# Machine-learning estimates for known or invented materials (not simulated directly)

ML-HSE06 run on orthorhombic KNaTe [Pnma, #62], Sr at the K position (remark: further charges may be stable) finished: (+1/0) defect level above the top of the valence band = 2.90 eV
ML-HSE06 run on monoclinic HgMg2Se3 [Cc, #9], Se-on-Hg antisite (remark: further charges may be stable) finished: (+1/0) defect level above the top of the valence band = 0.69 eV
ML-HSE06 run on tetragonal O4Sr2Ti [I4/mmm, #139], Pr at the Sr position (remark: further charges may be stable; 4f levels left out) finished: (+1/0) defect level above the top of the valence band = 3.53 eV
ML-HSE06 run on orthorhombic CuHK2Mn2S4 [Aem2, #39], Br at the S position (remark: further charges may be stable) finished: (+1/0) defect level above the top of the valence band = 1.99 eV
ML-HSE06 run on BaTaF7 [P21/m], F vacancy (remark: further charges may be stable) finished: (+1/0) defect level above the top of the valence band = 6.65 eV
ML-r²SCAN with HSE06 band edges run on trigonal BaMgMoO6 [P-3m1, #164], Mg-site vacancy (remark: further charges may be stable) finished: (+1/0) defect level above the top of the valence band = 1.30 eV
ML-r²SCAN+rVV10 with HSE06 band edges run on cubic SSe3Zn4 [P-43m, #215], S self-interstitial (remark: further charges may be stable) finished: (+1/0) defect level above the top of the valence band = 0.36 eV
ML-r²SCAN with HSE06 band edges run on LaVO4 [Cmcm], V on La's site (remark: further charges may be stable) finished: (+1/0) defect level above the top of the valence band = 2.83 eV
ML-HSE06 run on GaAs [P63mc], Ge on As's site (remark: further charges may be stable) finished: (+1/0) defect level above the top of the valence band = 0.01 eV
ML-DD-RSH-CAM run on ZnGeAs2 [I-42d], Ge on As's site (remark: further charges may be stable) finished: (+1/0) defect level above the top of the valence band = 0.01 eV
ML-HSE06 run on orthorhombic BrO4Y3 [Cmcm, #63], F at the O position (remark: further charges may be stable) finished: (+1/0) defect level above the top of the valence band = 5.38 eV
ML-r²SCAN with HSE06 band edges run on tetragonal Ga2GeN4Zn [I-42m, #121], O at the N position (remark: further charges may be stable) finished: (+1/0) defect level above the top of the valence band = 3.02 eV
ML-HSE06 run on tetragonal CdP2Si [I-42d, #122], Si-site vacancy (remark: further charges may be stable) finished: (+1/0) defect level above the top of the valence band = 0.79 eV
ML-r²SCAN with HSE06 band edges run on orthorhombic BaF5Ga [P212121, #19], Si at the Ga position (remark: further charges may be stable) finished: (+1/0) defect level above the top of the valence band = 6.89 eV
ML-r²SCAN with HSE06 band edges run on KBi3O4Br2 [Amm2], interstitial Br (remark: further charges may be stable) finished: (+1/0) defect level above the top of the valence band = 1.27 eV
ML-r²SCAN with HSE06 band edges run on Sr2CoTaO6 [Fm-3m], W on Ta's site (remark: further charges may be stable) finished: (+1/0) defect level above the top of the valence band = 3.19 eV